{"compound": "Hf3 O10 Ra4", "space_group": "I4/mmm", "method": "ML-r2SCAN + SOC", "spin-splitting parameter α of the valence band [eV Å]": 0.0000}
{"compound": "Au1 Li1 P4", "space_group": "P4/mmm", "method": "ML-r2SCAN + SOC", "spin-splitting parameter α of the valence band [eV Å]": 0.0000}
{"compound": "Ag2 Mg1 S4 Sn1", "space_group": "C2/c", "method": "ML-r2SCAN + SOC", "spin-splitting parameter α of the valence band [eV Å]": 0.0089}
{"compound": "CaNiSc2S4", "space_group": "Cmcm", "method": "ML-r2SCAN + SOC", "spin-splitting parameter α of the valence band [eV Å]": 0.0000}